La₃Al₈C₈ (space group P3̄m1, no. 164) by ML-r²SCAN → plasma energy ħω_p 2.95 eV